Properties predicted by machine learning for possibly hypothetical materials:

ML-r²SCAN+rVV10 with HSE06 band edges run on Pnma SrGd2O4(001) on P-3m1 La2O3(0001) (remark: 4f levels left out) finished: valence offset (film less substrate) = 0.03 eV
ML-r²SCAN+rVV10 with HSE06 band edges run on rhombohedral MgTiO3(01-12)/cubic NbRuSb(110) interface finished: valence offset (film less substrate) = -3.70 eV
ML-r²SCAN+rVV10 with HSE06 band edges run on Pm-3m CsCl(110) on Pm-3m SrTiO3(110) finished: valence offset (film less substrate) = -0.84 eV
ML-r²SCAN+rVV10 with HSE06 band edges run on cubic K2O(111)/monoclinic ScAl3N4(010) [wurtzite (11-20)] interface finished: valence offset (film less substrate) = 2.09 eV
ML-r²SCAN+rVV10 with HSE06 band edges run on cubic BaF2(110)/tetragonal Cu2HgSiTe4(110) interface, fit 3 finished: valence offset (film less substrate) = -4.45 eV
ML-r²SCAN+rVV10 with HSE06 band edges run on Fm-3m LaP(100) on F-43m GaAs(100), fit 2 finished: valence offset (film less substrate) = -0.24 eV
ML-r²SCAN+rVV10 with HSE06 band edges run on cubic BaO(100)/tetragonal InGaSb2(100) [zincblende (110)] interface finished: valence offset (film less substrate) = -1.94 eV
ML-r²SCAN+rVV10 with HSE06 band edges run on rhombohedral CdCl2(0001)/tetragonal InGaAs2(001) [zincblende (100)] interface, fit 3 finished: valence offset (film less substrate) = -4.39 eV
ML-r²SCAN+rVV10 with HSE06 band edges run on orthorhombic BaI2(101)/chalcopyrite AgInTe2(110) interface finished: valence offset (film less substrate) = -1.57 eV
ML-r²SCAN+rVV10 with HSE06 band edges run on orthorhombic Ca2SnO4(010)/cubic BaO(100) interface finished: valence offset (film less substrate) = -1.34 eV
ML-r²SCAN+rVV10 with HSE06 band edges run on orthorhombic Al2TiO5(010)/hexagonal GaN(10-10) interface finished: valence offset (film less substrate) = -1.88 eV
ML-r²SCAN+rVV10 with HSE06 band edges run on cubic GaAs(111)B/rhombohedral KLaTe2(0001) interface, fit 2 finished: valence offset (film less substrate) = 1.15 eV
ML-r²SCAN+rVV10 with HSE06 band edges run on Fm-3m MgS(100) on Pm-3m BaSnO3(110) finished: valence offset (film less substrate) = 2.03 eV
ML-r²SCAN+rVV10 with HSE06 band edges run on cubic Li2S(111)/tetragonal CdZnTe2(100) [zincblende (110)] interface, fit 2 finished: valence offset (film less substrate) = -0.60 eV
ML-r²SCAN+rVV10 with HSE06 band edges run on tetragonal RbAgO(110)/trigonal Ge2Sb2Te5(0001) interface finished: valence offset (film less substrate) = -0.44 eV
ML-r²SCAN+rVV10 with HSE06 band edges run on orthorhombic AgCu2PS4(010)/NaCl-type HoN(100) interface (remark: 4f levels left out) finished: valence offset (film less substrate) = -0.99 eV